Approximate values: calculated results with some random noise added.

The approximate HSE06 (+1/0) donor level above the valence band for the C$_{\mathrm{O}}$–Zr$_{\mathrm{Al}}$ center in sapphire (aluminium oxide) is 2.63 eV.
Applied to the heterojunction formed by GaAs on (110)-oriented Ge, approximate r2SCAN gives the conduction band lineup (GaAs measured from Ge) as about 0.20 eV.
The approximate r2SCAN number for the monovacancy formation energy of aluminum-vacancy-assisted migration of aluminum-site molybdenum in fcc aluminum is about 0.78 eV.
What does approximate HSE06 give for the E$_{bind}$ (neutral defects, positive means attraction) of the Te$_{\mathrm{As}}$–V$_{\mathrm{Ga}}$ center in zinc-blende gallium(III) arsenide (F$\bar{4}$3m) (remark: v_Ga can rearrange into a lower defect)? about 2.0 eV.
At the approximate HSE06 level, the (+1/-2) transition level below the conduction band for the Si$_{\mathrm{Ga}}$–V$_{\mathrm{Ga}}$ center in InGaZnO$_{4}$ (IGZO) (P2/m, an ordered alloy) (remark: the host may rearrange around Si_Ga–v_Ga(+1); Si_Ga–v_Ga can rearrange into a lower defect) is 1.7 eV.
